# Output of a DFT surrogate for known or invented materials (not first-principles results)

| crystal | theory | remark | result |
|---|---|---|---|
| interface between CuZn(110) and La-ended La2SiO5(010) | ML-r2SCAN+rVV10 with HSE06 band edges | - | n-type Schottky barrier height 2.5 eV |
| amorphous Al0.68Y0.32O1.5 | ML-HSE06 | a learned potential made the glass | estimated bandgap with tail states 5.2 eV |